| formula | space group | case | functional | defect formation energy [eV] |
|---|---|---|---|---|
| Ga1 Ir5 Ti6 | No. 12 | neutral missing Ga atom (v(Ga)), Ga-rich chemical potentials | ML-r2SCAN meta-GGA | 2.0 |
| B2 Mg1 Sc2 Se5 | No. 127 | neutral missing Mg atom (v(Mg)), Mg-rich chemical potentials | ML-r2SCAN meta-GGA | 2.1 |
| RaNi6Bi4 | P-6m2 | neutral Bi vacancy, Bi-rich | ML-r2SCAN meta-GGA | 1.1 |
| Al5 Fr1 S8 | No. 12 | neutral missing S atom (v(S)), S-rich chemical potentials | ML-r2SCAN meta-GGA | 3.5 |
| Cu3 Si6 Zn1 | No. 166 | neutral missing Zn atom (v(Zn)), Zn-rich chemical potentials | ML-r2SCAN meta-GGA | 0.8 |
| Cr1 H1 S2 | No. 62 | neutral missing Cr atom (v(Cr)), Cr-rich chemical potentials | ML-r²SCAN+rVV10 | 4.9 |
| Mn4 P5 Sc1 | No. 87 | neutral missing P atom (v(P)), P-rich chemical potentials | ML-r2SCAN meta-GGA | 1.6 |
| Ag5 Mg1 Y4 | No. 123 | neutral missing Y atom (v(Y)), Y-rich chemical potentials | ML-r2SCAN meta-GGA | 1.9 |
| Ba1 Cu1 Sb1 Sn1 | No. 63 | neutral missing Sb atom (v(Sb)), Sb-rich chemical potentials | ML-r²SCAN+rVV10 | 1.4 |
| Gd2CaAg2 | P4/mbm | neutral Ag vacancy, Ag-rich | ML-r2SCAN meta-GGA | 1.1 |
| Ca3 Mn1 O6 Zn1 | No. 15 | neutral missing Zn atom (v(Zn)), Zn-rich chemical potentials | ML-r²SCAN+U | 5.3 |
| Ag1 In1 S4 Zn2 | No. 121 | neutral missing Ag atom (v(Ag)), Ag-rich chemical potentials | ML-r2SCAN meta-GGA | 1.3 |
| Al2 Ga3 | No. 43 | neutral missing Al atom (v(Al)), Al-rich chemical potentials | ML-r2SCAN meta-GGA | 0.0 |
| In1 N3 Sr3 | No. 176 | neutral missing Sr atom (v(Sr)), Sr-rich chemical potentials | ML-r2SCAN meta-GGA | 4.9 |
| Bi3 O9 Pa1 Ti1 | No. 4 | neutral missing O atom (v(O)), O-rich chemical potentials | ML-r2SCAN meta-GGA | 3.9 |
| As4 Cs1 Cu1 Nd2 | No. 166 | neutral missing Cu atom (v(Cu)), Cu-rich chemical potentials | ML-r2SCAN meta-GGA | 0.9 |
| Ga1 Re1 V6 | No. 8 | neutral missing Re atom (Va(Re)), Re-rich chemical potentials | ML-r2SCAN meta-GGA | 3.9 |
| Sr2P2S6 | P21/c | neutral S vacancy, S-rich | ML-r2SCAN meta-GGA | 1.5 |
| In1 Mo2 N3 | No. 187 | neutral missing N atom (v(N)), N-rich chemical potentials | ML-r2SCAN meta-GGA | 1.4 |
| Ac1 As1 O1 | No. 64 | neutral missing Ac atom (v(Ac)), Ac-rich chemical potentials | ML-r2SCAN meta-GGA | 7.4 |
| O8 Zr5 | No. 12 | neutral missing Zr atom (v(Zr)), Zr-rich chemical potentials | ML-r²SCANh | 1.5 |
| C1 Co2 Ta3 | No. 191 | neutral missing C atom (v(C)), C-rich chemical potentials | ML-r2SCAN meta-GGA | 2.1 |
| NaPt4Te8 | R-3m | neutral Pt vacancy, Pt-rich | ML-r2SCAN meta-GGA | 1.7 |
| Fe1 Pt2 Ti1 | No. 139 | neutral missing Pt atom (v(Pt)), Pt-rich chemical potentials | ML-r2SCAN meta-GGA | 2.7 |